# Surrogate-model predictions for materials that may not exist (not calculations)

compound; theory; remark; electron barrier height [eV]
Mg2Cu contact to Ge (110); ML-r2SCAN with HSE06 band edges; this method failed a lab check; 0.58
RhPb2 contact to diamond (110); ML-r2SCAN with HSE06 band edges; this method failed a lab check; 4.04
RhTe2 contact to AlN (10-10); ML-r2SCAN with HSE06 band edges; this method failed a lab check; 3.02
ErAu contact to ZnS (001); ML-r2SCAN with HSE06 band edges; "this method failed a lab check; 4f levels left out"; 0.70
CrP2 on SiGe(110); ML-r2SCAN with HSE06 band edges; this method failed a lab check; 0.60
MgEr contact to GaN (000-1); ML-r2SCAN with HSE06 band edges; "this method failed a lab check; 4f levels left out"; 0.27
ScPt contact to α-Ga2O3 (0001); ML-r2SCAN with HSE06 band edges; this method failed a lab check; 0.10
Hf2Au contact to CdZnTe2 (110); ML-r2SCAN with HSE06 band edges; this method failed a lab check; 0.36
Pt3Si contact to O-terminated diamond (111); ML-r2SCAN with HSE06 band edges; this method failed a lab check; 3.59
Fe contact to AlN (10-10); ML-r2SCAN with HSE06 band edges; this method failed a lab check; 2.84
Nb3Ga2 contact to Si (001); ML-r2SCAN with HSE06 band edges; this method failed a lab check; 0.33
TiPt3 contact to InGaP2 (001); ML-r2SCAN with HSE06 band edges; this method failed a lab check; 0.83